Task: estimate the ML-r2SCAN+rVV10 result for Os(0001) on LiF(001) (rock salt structure) (remark: this method failed a lab check).
Answer: Young–Dupré contact angle 153 °